GaAs (100) covered by Ni2In3 was studied in ML-r2SCAN with HSE06 band edges (remark: this method failed a lab check), where its electron barrier equals 0.68 eV.
Within ML-r2SCAN with HSE06 band edges, GaN (000-1) covered by MgRh (remark: this method failed a lab check) is found to have an electron barrier of 1.47 eV.
AlAs (001) covered by Cr3Si was studied in ML-r2SCAN with HSE06 band edges (remark: this method failed a lab check), where its electron barrier equals 0.91 eV.
ZnO (000-1) covered by Ni3Sb was studied in ML-r2SCAN with HSE06 band edges (remark: this method failed a lab check), where its electron barrier equals 0.24 eV.
β-Ga2O3 (-201) covered by VB2 was studied in ML-r2SCAN with HSE06 band edges (remark: this method failed a lab check), where its electron barrier equals -0.08 eV.
Within ML-r2SCAN with HSE06 band edges, AlGaSb2 (001) covered by TiAl2 (remark: this method failed a lab check) is found to have an electron barrier of 0.44 eV.
AlN (0001) covered by ZrGe2 was studied in ML-r2SCAN with HSE06 band edges (remark: this method failed a lab check), where its electron barrier equals 2.46 eV.
RuGa on diamond(111) was studied in ML-r2SCAN with HSE06 band edges (remark: this method failed a lab check), where its electron barrier equals 4.34 eV.
3C-SiC (100) covered by HfGa3 was studied in ML-r2SCAN with HSE06 band edges (remark: this method failed a lab check), where its electron barrier equals 0.45 eV.
Within ML-r2SCAN with HSE06 band edges, NbRh3 on AlGaAs2(110) (remark: this method failed a lab check) is found to have an electron barrier of 0.84 eV.
AlN (0001) covered by Au2Pb was studied in ML-r2SCAN with HSE06 band edges (remark: this method failed a lab check), where its electron barrier equals 2.24 eV.
ZnSe (001) covered by NbCrN was studied in ML-r2SCAN with HSE06 band edges (remark: this method failed a lab check), where its electron barrier equals 0.98 eV.
GaN (0001) covered by Cr3Ga was studied in ML-r2SCAN with HSE06 band edges (remark: this method failed a lab check), where its electron barrier equals 0.71 eV.
GaP (100) covered by Zr2Si was studied in ML-r2SCAN with HSE06 band edges (remark: this method failed a lab check), where its electron barrier equals 1.05 eV.
In2AsP (001) covered by Lu5Si3 was studied in ML-r2SCAN with HSE06 band edges (remark: this method failed a lab check), where its electron barrier equals -0.23 eV.
3C-SiC (100) covered by V2AlC was studied in ML-r2SCAN with HSE06 band edges (remark: this method failed a lab check), where its electron barrier equals 0.30 eV.
N-terminated diamond (110) covered by NbGe2 was studied in ML-r2SCAN with HSE06 band edges (remark: this method failed a lab check), where its electron barrier equals 2.54 eV.
Within ML-r2SCAN with HSE06 band edges, GaN (0001) covered by AuAl2 (remark: this method failed a lab check) is found to have an electron barrier of 0.50 eV.
Within ML-r2SCAN with HSE06 band edges, MnB on 4H-SiC(0001) (remark: this method failed a lab check) is found to have an electron barrier of 1.06 eV.
Within ML-r2SCAN with HSE06 band edges, AlGaN2 (10-10) covered by RhAs (remark: this method failed a lab check) is found to have an electron barrier of 1.99 eV.
Within ML-r2SCAN with HSE06 band edges, diamond (110) covered by TiSi2 (remark: this method failed a lab check) is found to have an electron barrier of 4.25 eV.
Within ML-r2SCAN with HSE06 band edges, Si (100) covered by Hf5Sn3 (remark: this method failed a lab check) is found to have an electron barrier of 0.33 eV.
Within ML-r2SCAN with HSE06 band edges, Ge (100) covered by Pd2B (remark: this method failed a lab check) is found to have an electron barrier of 0.60 eV.
TiAl2 on diamond(111) was studied in ML-r2SCAN with HSE06 band edges (remark: this method failed a lab check), where its electron barrier equals 4.07 eV.